Estimated by a model fitted to DFT

ML-predicted r²SCAN+rVV10 gives cubic AcH$_{2}$(111) covered by orthorhombic Cu$_{3}$Sn(021) a work of separation (WoS) of 1.68 J/m². ML-predicted r²SCAN+rVV10 gives orthorhombic Ru$_{4}$Si$_{3}$(001) covered by tetragonal Ba$_{2}$Nb$_{5}$O$_{9}$(001) a work of separation (WoS) of 1.64 J/m². ML-predicted r²SCAN+rVV10 predicts that Fm-3m LaS(100) on P-3m1 SrMg2Bi2(0001) (remark: this method failed a lab check: work of separation) has a work of separation (WoS) of 0.96 J/m². ML-predicted r²SCAN+rVV10 predicts that CrB-structured TaB(101) covered by Ca(001) (remark: this method has passed no lab check, and failed one on pairs that react) has an interfacial cleavage energy of 2.25 J/m². ML-predicted r²SCAN+rVV10 gives monoclinic Y$_{2}$GeO$_{5}$(10$\bar{1}$) covered by TaN(10$\bar{1}$0) (P$\bar{6}$m2) (remark: this method failed a lab check: work of separation) a work of separation (WoS) of 1.06 J/m². ML-predicted r²SCAN+rVV10 gives hexagonal LiO(0001) covered by monoclinic Ta$_{2}$O$_{5}$(100) a work of separation (WoS) of 0.78 J/m². ML-predicted r²SCAN+rVV10 gives hexagonal Os(0001) covered by cubic ScNi$_{2}$(111) a work of separation (WoS) of 5.19 J/m². ML-predicted r²SCAN+rVV10 predicts that cubic NdHg(111) covered by hexagonal Tm(10$\bar{1}$0) has a work of separation (WoS) of 2.19 J/m². ML-predicted r²SCAN+rVV10 predicts that orthorhombic AlGaN$_{2}$(010) [wurtzite (10-10)] covered by tetragonal Ir$_{3}$Si(101) (remark: this method failed a lab check: work of separation) has a work of separation (WoS) of 2.72 J/m². ML-predicted r²SCAN+rVV10 predicts that cubic ZnS(110) covered by cubic Ir(111) (remark: this method failed a lab check: work of separation) has a work of separation (WoS) of 1.71 J/m². ML-predicted r²SCAN+rVV10 predicts that 6H SiC(0001)A on P63mc AlN(0001)A has a work of separation (WoS) of 4.85 J/m². ML-predicted r²SCAN+rVV10 predicts that P21/c SrNb2O6(101) on F-43m BAs(111)B has a work of separation (WoS) of 0.86 J/m². ML-predicted r²SCAN+rVV10 gives P-3m1 Sm2O2S(0001) on R-3 CrI3(0001) a work of separation (WoS) of 0.32 J/m². ML-predicted r²SCAN+rVV10 gives orthorhombic LaGaO$_{3}$(100) covered by tetragonal Pd$_{4}$Se(100) (remark: this method failed a lab check: work of separation) a work of separation (WoS) of 1.44 J/m². ML-predicted r²SCAN+rVV10 gives hexagonal Sc$_{5}$Si$_{3}$(10$\bar{1}$0) covered by cubic Mo$_{3}$Ge(110) a work of separation (WoS) of 4.2 J/m². ML-predicted r²SCAN+rVV10 predicts that tetragonal Co$_{2}$B(101) covered by cubic V$_{3}$Si(100) has a work of separation (WoS) of 4.65 J/m². ML-predicted r²SCAN+rVV10 gives rhombohedral KYS$_{2}$(10$\bar{1}$1) covered by cubic TiIr$_{3}$(100) (remark: this method failed a lab check: work of separation) a work of separation (WoS) of 1.6 J/m². ML-predicted r²SCAN+rVV10 predicts that tetragonal Cu$_{2}$ZnSnS$_{4}$(100) covered by cubic Rb$_{2}$O(100) has a work of separation (WoS) of 0.66 J/m². ML-predicted r²SCAN+rVV10 gives P63/mmc InGaO3(0001) on P63/m Si3N4(11-20) a work of separation (WoS) of 1.97 J/m². ML-predicted r²SCAN+rVV10 gives orthorhombic SrHfO$_{3}$(001) covered by cubic OsSi(110) a work of separation (WoS) of 1.83 J/m². ML-predicted r²SCAN+rVV10 gives cubic Ta(111) covered by cubic HfC(100) a work of separation (WoS) of 3.63 J/m². ML-predicted r²SCAN+rVV10 predicts that rhombohedral Ba$_{3}$Nb$_{2}$O$_{8}$(01$\bar{1}$2) covered by cubic LaMg(100) (remark: this method failed a lab check: work of separation) has a work of separation (WoS) of 0.96 J/m². ML-predicted r²SCAN+rVV10 gives P63/mmc Nd(0001) on F-43m YNiBi(100) (remark: this method failed a lab check: work of separation) a work of separation (WoS) of 2.04 J/m². ML-predicted r²SCAN+rVV10 predicts that orthorhombic Nb$_{2}$C(100) covered by hexagonal Tb(0001) has a work of separation (WoS) of 3.72 J/m². ML-predicted r²SCAN+rVV10 predicts that rhombohedral RbErO$_{2}$(10$\bar{1}$4) covered by cubic Cu(100) (remark: this method failed a lab check: work of separation) has a work of separation (WoS) of 0.91 J/m². ML-predicted r²SCAN+rVV10 gives hexagonal SrAg$_{5}$(11$\bar{2}$1) covered by monoclinic NbSe$_{3}$(001) a work of separation (WoS) of 1.26 J/m². ML-predicted r²SCAN+rVV10 predicts that cubic PdGa(100) covered by cubic CoSi$_{2}$(110) has a work of separation (WoS) of 2.48 J/m². ML-predicted r²SCAN+rVV10 gives R-3m Sb(0001) on Pnnm CuSe2(010) a work of separation (WoS) of 0.4 J/m². ML-predicted r²SCAN+rVV10 gives Fd-3m MgCu2(100) on Fm-3m YSb(100) a work of separation (WoS) of 1.53 J/m². ML-predicted r²SCAN+rVV10 gives orthorhombic Ca$_{3}$VN$_{3}$(100) covered by hexagonal MoS$_{2}$(0001) a work of separation (WoS) of 0.77 J/m². ML-predicted r²SCAN+rVV10 predicts that orthorhombic Y$_{4}$C$_{5}$(010) covered by orthorhombic Cu$_{2}$GeTe$_{3}$(101) has a work of separation (WoS) of 2.22 J/m². ML-predicted r²SCAN+rVV10 predicts that orthorhombic FeAl$_{3}$Si$_{2}$(001) covered by tetragonal RuO$_{2}$(110) has a work of separation (WoS) of 4.03 J/m².